Surrogate-model predictions

ZrRu(100)/MgI$_{2}$(0001) by ML-predicted r²SCAN+rVV10 (remark: this method failed a lab check: work of separation) → work of separation per unit area 0.87 J/m²
Sb(0001) on Ta2O5(111) (B-type pentoxide structure) by ML-predicted r²SCAN+rVV10 (remark: this method failed a lab check: a work of adhesion's change between two substrates) → interface separation energy 0.29 J/m²
Hf$_{3}$AlN(021)/Pt$_{2}$Ge$_{3}$(201) by ML-predicted r²SCAN+rVV10 → work of separation per unit area 3.46 J/m²
Pm-3m NbIr3(100) on R-3m KPrS2(10-14) by ML-predicted r²SCAN+rVV10 (remark: this method failed a lab check: work of separation) → work of separation per unit area 1.74 J/m²
SrMg(111)/BaMgF$_{4}$(010) by ML-predicted r²SCAN+rVV10 (remark: this method failed a lab check: work of separation) → work of separation per unit area 0.5 J/m²
Cr$_{3}$Si(100)/Mn$_{2}$Au(001) by ML-predicted r²SCAN+rVV10 → work of separation per unit area 4.53 J/m²
hexagonal MoTe$_{2}$(0001)/Mg$_{2}$Sn(111) by ML-predicted r²SCAN+rVV10 → work of separation per unit area 0.46 J/m²
ZrSiSe(001)/CaTiO$_{3}$(010) by ML-predicted r²SCAN+rVV10 (remark: this method failed a lab check: work of separation) → work of separation per unit area 0.47 J/m²
SrTiO$_{3}$(100)/CdZnTe$_{2}$(001) [zincblende (100)] by ML-predicted r²SCAN+rVV10 → work of separation per unit area 0.66 J/m²
R-3m KHoS2(10-14) on P-3m1 CaMg2As2(10-11) by ML-predicted r²SCAN+rVV10 → work of separation per unit area 0.79 J/m²
Hf(0001)/CoGe$_{2}$(110) by ML-predicted r²SCAN+rVV10 → work of separation per unit area 4.37 J/m²
Rh(001) on LiF(001) (rock salt structure) by ML-predicted r²SCAN+rVV10 (remark: this method failed a lab check: a work of adhesion's change between two substrates) → interface separation energy 0.48 J/m²
WC(11$\bar{2}$0)/SiSe$_{2}$(100) by ML-predicted r²SCAN+rVV10 (remark: this method failed a lab check: work of separation) → work of separation per unit area 1.82 J/m²
I4/mcm RbN3(112) on C2/m Al2O3(100) by ML-predicted r²SCAN+rVV10 → work of separation per unit area 0.65 J/m²
P6/mmm NbB2(0001) on Fm-3m LaMg3(110) by ML-predicted r²SCAN+rVV10 → work of separation per unit area 3.36 J/m²
CoSi$_{2}$(110)/MgO$_{2}$H$_{2}$(0001) by ML-predicted r²SCAN+rVV10 (remark: this method failed a lab check: work of separation) → work of separation per unit area 0.42 J/m²
MoGe$_{2}$(001)/TiSe$_{2}$(0001) by ML-predicted r²SCAN+rVV10 → work of separation per unit area 1.4 J/m²
V(110)/NbSe$_{3}$(001) by ML-predicted r²SCAN+rVV10 → work of separation per unit area 3.41 J/m²
BaSe$_{3}$(001)/NaI(100) by ML-predicted r²SCAN+rVV10 → work of separation per unit area 0.19 J/m²
MgGeP$_{2}$(001)/CaZrO$_{3}$(010) by ML-predicted r²SCAN+rVV10 → work of separation per unit area 1.23 J/m²
C2/m Pt3Si(110) on Pnnm CrB4(001) by ML-predicted r²SCAN+rVV10 → work of separation per unit area 3.88 J/m²
F-43m ZnTe(110) on Fm-3m Rb2TeCl6(110) by ML-predicted r²SCAN+rVV10 → work of separation per unit area 0.32 J/m²
C2/m NbTe2(20-1) on R-3m KHoS2(10-14) by ML-predicted r²SCAN+rVV10 (remark: this method failed a lab check: work of separation) → work of separation per unit area 0.34 J/m²
RuS$_{2}$(100)/NdOCl(001) by ML-predicted r²SCAN+rVV10 → work of separation per unit area 0.94 J/m²
Pnma TlF3(010) on Immm RbO(011) by ML-predicted r²SCAN+rVV10 → work of separation per unit area 1.3 J/m²
bcc W(111)/ZrRu(110) by ML-predicted r²SCAN+rVV10 → work of separation per unit area 4.22 J/m²
hexagonal NbN(10$\bar{1}$0)/KLaS$_{2}$(10$\bar{1}$4) by ML-predicted r²SCAN+rVV10 (remark: this method failed a lab check: work of separation) → work of separation per unit area 0.62 J/m²
TaNi$_{2}$(001)/InBi(001) by ML-predicted r²SCAN+rVV10 → work of separation per unit area 2.35 J/m²
Bi$_{2}$O$_{2}$Te(101)/CaZnF$_{4}$(112) by ML-predicted r²SCAN+rVV10 → work of separation per unit area 0.44 J/m²
R-3c ZnCO3(10-14) on P42/mnm MgF2(100) by ML-predicted r²SCAN+rVV10 → work of separation per unit area 0.7 J/m²
Fm-3m CoSi2(111) on Pm-3m RbCaF3(100) by ML-predicted r²SCAN+rVV10 (remark: this method failed a lab check: work of separation) → work of separation per unit area 0.71 J/m²
BaNb$_{7}$O$_{9}$(001)/Ba$_{2}$ZnN$_{2}$(001) by ML-predicted r²SCAN+rVV10 (remark: this method failed a lab check: work of separation) → work of separation per unit area 2.74 J/m²